InGaO3 (space group Pcca), In and Ga on each other's sites, charge: 0 by ML-DFT-r2SCAN → energy to exchange two nearby atoms 0.90 eV
Y6Ru2Al (space group #71), interchange of one Y atom and one Ru atom, charge: 0 by ML-DFT-r2SCAN → energy to exchange two nearby atoms 2.80 eV
Ca2Mg2CrTcS3N3 (space group #2), interchange of one Ca atom and one Cr atom, charge: 0 by ML-DFT-r2SCAN → energy to exchange two nearby atoms 2.44 eV
TiSnMoO7 (space group #11), interchange of one Mo atom and one Ti atom, charge: 0 by ML-DFT-r2SCAN → energy to exchange two nearby atoms 1.55 eV
Zr9Cu4O3 (space group #194), interchange of one Cu atom and one Zr atom, charge: 0 by ML-DFT-r2SCAN → energy to exchange two nearby atoms 1.90 eV
Al3Zn3Ag2Pd2 (space group #156), interchange of one Zn atom and one Ag atom, charge: 0 by ML-DFT-r2SCAN → energy to exchange two nearby atoms -0.05 eV
PuSe2 (space group P63/mmc), Pu and Se on each other's sites, charge: 0 by ML-r2SCAN+rVV10 → energy to exchange two nearby atoms 5.14 eV
manganese monosilicide (space group #198), interchange of one Mn atom and one Si atom, charge: 0 by ML-DFT-r2SCAN → energy to exchange two nearby atoms 2.73 eV
YRuP (space group #189), interchange of one Ru atom and one Y atom, charge: 0 by ML-DFT-r2SCAN → energy to exchange two nearby atoms 4.18 eV
Sr2Sc8In22AgGe12 (space group #99), interchange of one Ge atom and one In atom, charge: 0 by ML-DFT-r2SCAN → energy to exchange two nearby atoms -0.03 eV
BaSnGe (space group #156), interchange of one Ge atom and one Sn atom, charge: 0 by ML-DFT-r2SCAN → energy to exchange two nearby atoms 0.04 eV
Ti3InO (space group #221), interchange of one In atom and one Ti atom, charge: 0 by ML-DFT-r2SCAN → energy to exchange two nearby atoms 2.60 eV
Mn2Pd7Au3 (space group #69), interchange of one Au atom and one Pd atom, charge: 0 by ML-DFT-r2SCAN → energy to exchange two nearby atoms 0.03 eV
TiNbCu2Si2 (space group #5), interchange of one Cu atom and one Nb atom, charge: 0 by ML-DFT-r2SCAN → energy to exchange two nearby atoms 2.02 eV
Cr3Pd (space group #221), interchange of one Pd atom and one Cr atom, charge: 0 by ML-DFT-r2SCAN → energy to exchange two nearby atoms 0.25 eV
HgIn4As4Se (space group #160), interchange of one In atom and one Hg atom, charge: 0 by ML-r2SCAN+rVV10 → energy to exchange two nearby atoms 0.04 eV